Machine-learning estimates, not calculations

monoclinic HfO2, W at a site normally held by Hf immediately neighbouring the Mn interstitial by ML-HSE06 => binding energy with the Fermi level at mid-gap 0.38 eV
4H-SiC (P63mc), Al on the Si sublattice and the Se-on-Si substitution side by side by estimated HSE06 => pair binding energy at total charge +1 0.95 eV
Si, interstitial W atoms, q = +2, diamond-cubic by ML-predicted HSE06 => activation energy for migration 1.54 eV
monoclinic ZrO2 (P21/c), single O vacancy and Cu substituting for Zr on neighbouring sites by ML-predicted HSE06 (remark: shallow levels aren't counted) => (0/-1) level measured from the valence band maximum 2.52 eV